At the ML-PBEsol level, Fe12Re17 in I-43m, #217 shows an electrical resistivity at 300 K of 155 μΩ-cm.
According to ML-HSE06, Ta on Al's site in AlAs in P63mc (remark: further charges may be stable) has a (0/-1) level relative to the valence band maximum of 2.02 eV.